Properties predicted by machine learning for known or invented materials (not calculations):

| compound | method | remark | result |
|---|---|---|---|
| K0.5Na0.5TaO3/NaTa0.5Sb0.5O3 on SrTiO3(001) | an ML model of a dielectric-dependent hybrid + SOC | this method failed a lab check | valence-band edge of K0.5Na0.5TaO3 above that of NaTa0.5Sb0.5O3 0.41 eV |
| BaxCa1−xTiO3 (x = 0.5)/LaGaxSc1−xO3 (x = 0.5) heterojunction, strained to Y0.5Bi0.5LuO3 (001) | an ML model of a dielectric-dependent hybrid + SOC | this method failed a lab check | valence-band edge of Ba0.5Ca0.5TiO3 above that of LaGa0.5Sc0.5O3 0.34 eV |
| strontium hafnate/SrZrxSn1−xO3 (x = 0.25) heterojunction, strained to SrTiO3 (001) | an ML model of a dielectric-dependent hybrid + SOC | this method failed a lab check | valence-band edge of SrHfO3 above that of SrZr0.25Sn0.75O3 0.28 eV |
| lead hafnate/potassium tantalate heterojunction, strained to PrScO3 (001) | an ML model of a dielectric-dependent hybrid + SOC | this method failed a lab check | valence-band edge of PbHfO3 above that of KTaO3 0.86 eV |
| Sr0.5Pb0.5SnO3/Sr0.5Ca0.5ZrO3 on BaTiO3(001) | an ML model of a dielectric-dependent hybrid + SOC | this method failed a lab check | valence-band edge of Sr0.5Pb0.5SnO3 above that of Sr0.5Ca0.5ZrO3 1.02 eV |
| β-AlGaO3/β-(AlxIn1−x)2O3 (x = 0.75) heterojunction, strained to β-AlIn0.25Ga0.75O3 (010) | an ML model of a dielectric-dependent hybrid + SOC | this method failed a lab check | valence-band edge of β-AlGaO3 above that of β-Al1.5In0.5O3 0.24 eV |
| β-(InxGa1−x)2O3 (x = 0.125)/β-Al1.25In0.5Ga0.25O3 heterojunction, strained to β-Al0.5Ga1.5O3 (−201) | an ML model of a dielectric-dependent hybrid + SOC | this method failed a lab check | valence-band edge of β-In0.25Ga1.75O3 above that of β-Al1.25In0.5Ga0.25O3 0.04 eV |
| PbSnxTi1−xO3 (x = 0.25)/strontium germanate heterojunction, strained to AgTaO3 (001) | an ML model of a dielectric-dependent hybrid + SOC | this method failed a lab check | valence-band edge of PbSn0.25Ti0.75O3 above that of SrGeO3 0.88 eV |
| lead metastannate/YxBi1−xScO3 (x = 0.5) heterojunction, strained to SrZr0.5Hf0.5O3 (001) | an ML model of a dielectric-dependent hybrid + SOC | this method failed a lab check | valence-band edge of PbSnO3 above that of Y0.5Bi0.5ScO3 -0.12 eV |
| Ca0.5Pb0.5Zr0.5Sn0.5O3/strontium zirconate heterojunction, strained to CaZrO3 (001) | an ML model of a dielectric-dependent hybrid + SOC | this method failed a lab check | valence-band edge of Ca0.5Pb0.5Zr0.5Sn0.5O3 above that of SrZrO3 1.37 eV |
| β-Al0.75In0.5Ga0.75O3/β-Al1.5In0.25Ga0.25O3 on β-Al0.5Ga1.5O3(001) | an ML model of a dielectric-dependent hybrid + SOC | this method failed a lab check | valence-band edge of β-Al0.75In0.5Ga0.75O3 above that of β-Al1.5In0.25Ga0.25O3 0.46 eV |
| strontium zirconate/sodium niobate heterojunction, strained to CaHfO3 (001) | an ML model of a dielectric-dependent hybrid + SOC | this method failed a lab check | valence-band edge of SrZrO3 above that of NaNbO3 -0.55 eV |